Estimates for ideal, clean interfaces

## Imma Zn<sub>2</sub>SnO<sub>4</sub>(001) [spinel (100)] grown on I4/mmm Bi<sub>2</sub>O<sub>2</sub>Se(101)
ML-r²SCAN+rVV10 results
work of separation: 1.2 J/m2

## P4/mmm MnGa(001) grown on F-43m GaAs(100)
ML-r²SCAN+rVV10 results
remark: this method failed a lab check: work of separation
work of separation: 2.6 J/m2